Approximate values: calculated results with some random noise added.

For amorphous HfO2 with a Sc3Fe overlayer (remark: a learned potential made the glass), the approximate r²SCAN W_sep (unrelaxed) is about 3.8 J/m².
We consider interstitial B (B_i) diffusion in ordered zinc blende As2GaIn (P-4m2, charge state +1), for which the approximate HSE06 migration barrier in the (0 0 1) plane is 1.40 eV.
In this work, the trap level Et − Ev (1+/1-) for a vacancy–H defect pair (v_O–H_i) in monoclinic HfO4Zr (Pc, an ordered alloy) (remark: the atom fills the vacancy) at the approximate PBE0 level is 5.7 eV.
The metastable trap level Et − Ev (0/1-) for interstitial H in ZnTe (F-43m), according to approximate r²SCAN, is 0.63 eV.
The approximate r²SCAN result for the intergranular segregation free energy of Sb in Cu at 600 K is about -0.64 eV.
In the approximate HSE06 description of a Be–C defect pair (BeGa–CAs) in CuAu-I ordered As2GaIn (an ordered alloy), the E_bind for neutral defects (energy released on pairing) is -0.8 eV.
For Si-site As at the junction of amorphous Ni0.50(Si,Ge)0.50 with Si0.5Ge0.5 (sample no. 1, layer 3, site no. 1, local environment: 2 Ge, 2 Si), approximate r2SCAN (VASP, relaxed) gives the electron barrier height shift as about -0.47 eV.
The approximate r2SCAN+rVV10 with HSE06 band edges functional places the conduction band offset ΔEc (positive if lower in the substrate) for 4H SiC(11-20) on a R-3c Ga2O3(01-12) substrate at 0.66 eV.
In the approximate r²SCAN description of a C–Zr defect pair (CO–ZrHf) in polar orthorhombic HfO2 (Pca21), the minimum computed energy of the pair at 4.0 Å relative to the pair at its shortest separation (total charge -2) is about 0.38 eV.
For WSeS/WSSe bilayer (remark: this method failed a lab check: barrier for holes), we find the approximate r2SCAN+rVV10 with HSE06 band edges valence band offset ΔEv (positive if lower in the top layer) to be 1.02 eV.
